Neural-network predictions (not simulated directly).

ML-r2SCAN+rVV10 predicts that the (001) face of BaH$_4$O$_6$P$_2$ (space group P$\bar{1}$, No. 2) has an E$_{vac}$ − E$_{VBM}$ of 7.15 eV.
ML-r2SCAN+D4 gives the (0001) face of S$_4$Sc$_2$Sn (space group R$\bar{3}$m, No. 166) an E$_{vac}$ − E$_{VBM}$ of 6.36 eV.
ML-r2SCAN+rVV10 predicts that the (211) face of CsO$_2$Sc (space group Pbca, No. 61) has an E$_{vac}$ − E$_{VBM}$ of 3.49 eV.
ML-r2SCAN+rVV10 predicts that the (110) face of Ca$_2$Mg$_4$Nb$_6$O$_{21}$ (space group Pmn2$_1$, No. 31) has an E$_{vac}$ − E$_{VBM}$ of 6.78 eV.
ML-r2SCAN+rVV10 gives the (100) face of Au$_2$S$_2$SnTe (space group Imm2, No. 44) an E$_{vac}$ − E$_{VBM}$ of 5.56 eV.
ML-DFT (r2SCAN) predicts that the (021) surface of Li4Cd2SnGeO8 (space group Pm) has an E$_{vac}$ − E$_{VBM}$ of 5.93 eV.
ML-DFT (r2SCAN) gives the (100) surface of Ba4FeNbTe8 (space group P21/c) an E$_{vac}$ − E$_{VBM}$ of 4.47 eV.
ML-DFT (r2SCAN) gives the (0001) face of BaO$_6$V$_2$ (space group P$\bar{3}$1m, No. 162) an E$_{vac}$ − E$_{VBM}$ of 4.06 eV.
ML-DFT (r2SCAN) gives the (100) face of As$_4$Ca$_3$Ga$_2$ (space group Pnnm, No. 58) an E$_{vac}$ − E$_{VBM}$ of 3.56 eV.
ML-DFT (r2SCAN) predicts that the (20$\bar{1}$) face of In$_4$O$_8$Si (space group C2/m, No. 12) has an E$_{vac}$ − E$_{VBM}$ of 7.48 eV.
ML-DFT (r2SCAN) predicts that the (110) face of ordered Hg$_{0.5}$Zn$_{0.5}$I$_2$ (space group I$\bar{4}$, No. 82) has an E$_{vac}$ − E$_{VBM}$ of 6.51 eV.
ML-r2SCAN+rVV10 gives the (02$\bar{2}$1) face of In$_2$S$_2$Se (space group P$\bar{3}$m1, No. 164) an E$_{vac}$ − E$_{VBM}$ of 6.28 eV.
ML-DFT (r2SCAN) predicts that the (101) face of CsO$_6$SbTe (space group Imma, No. 74) has an E$_{vac}$ − E$_{VBM}$ of 4.61 eV.
ML-r2SCAN+U gives the (010) face of ordered Hf$_{0.5}$Ti$_{0.5}$O$_2$ (space group Pmn2$_1$, No. 31) an E$_{vac}$ − E$_{VBM}$ of 8.10 eV.
ML-DFT (r2SCAN) gives the (010) face of In$_2$O$_7$Si$_2$ (space group P2$_1$/c, No. 14) an E$_{vac}$ − E$_{VBM}$ of 7.70 eV.
ML-DFT (r2SCAN) gives the (310) face of ordered Cs$_{0.5}$K$_{0.5}$BiO$_2$ (space group C2, No. 5) an E$_{vac}$ − E$_{VBM}$ of 4.07 eV.
ML-DFT (r2SCAN) gives the (100) face of AgBr$_4$Y (space group Cmmm, No. 65) an E$_{vac}$ − E$_{VBM}$ of 6.49 eV.
ML-DFT (r2SCAN) gives the (001) surface of Rb2CaYbBi2 (space group P-4m2) an E$_{vac}$ − E$_{VBM}$ of 1.53 eV.
ML-r2SCAN+U predicts that the (100) face of Cu$_2$K$_2$O$_7$Si$_2$ (space group C2, No. 5) has an E$_{vac}$ − E$_{VBM}$ of 4.11 eV.
ML-DFT (r2SCAN) gives the (110) surface of Co2Si2O7 (space group C2/m) an E$_{vac}$ − E$_{VBM}$ of 7.04 eV.
ML-r2SCAN+rVV10 predicts that the (11$\bar{1}$) face of AgO$_{12}$PdV$_3$Zn$_3$ (space group C2/c, No. 15) has an E$_{vac}$ − E$_{VBM}$ of 6.05 eV.
ML-DFT (r2SCAN) gives the (010) face of GeNO$_3$P (space group P1, No. 1) an E$_{vac}$ − E$_{VBM}$ of 7.99 eV.
ML-DFT (r2SCAN) predicts that the (01$\bar{1}$5) face of BaGa$_2$O$_4$ (space group R$\bar{3}$, No. 148) has an E$_{vac}$ − E$_{VBM}$ of 5.36 eV.
ML-r2SCAN+rVV10 gives the (11-1) surface of Li2Te2O5 (space group P21/c) an E$_{vac}$ − E$_{VBM}$ of 5.92 eV.
ML-DFT (r2SCAN) predicts that the (100) face of Er$_2$S$_2$Te (space group C2/c, No. 15) (remark: 4f levels left out) has an E$_{vac}$ − E$_{VBM}$ of 5.98 eV.
ML-DFT (r2SCAN) gives the (0001) surface of AgGdS2 (space group R-3m) an E$_{vac}$ − E$_{VBM}$ of 5.08 eV.
ML-r2SCAN+rVV10 gives the (0001) face of CaO$_6$S$_2$ (space group R3, No. 146) an E$_{vac}$ − E$_{VBM}$ of 7.37 eV.
ML-DFT (r2SCAN) predicts that the (001) surface of Cd2Be3Te5 (space group C222) has an E$_{vac}$ − E$_{VBM}$ of 5.32 eV.
ML-DFT (r2SCAN) predicts that the (010) face of F$_2$FrO$_2$P (space group Pbcm, No. 57) has an E$_{vac}$ − E$_{VBM}$ of 6.98 eV.
ML-DFT (r2SCAN) predicts that the (010) face of Mg$_2$Mn$_3$NbO$_6$ (space group C2/m, No. 12) has an E$_{vac}$ − E$_{VBM}$ of 2.76 eV.
ML-DFT (r2SCAN) gives the (001) face of LiNdO$_2$ (space group I4$_1$/amd, No. 141) (remark: 4f levels left out) an E$_{vac}$ − E$_{VBM}$ of 4.14 eV.
ML-r2SCAN+rVV10 gives the (100) face of Be$_3$P$_2$ (space group I$\bar{4}$2d, No. 122) an E$_{vac}$ − E$_{VBM}$ of 5.20 eV.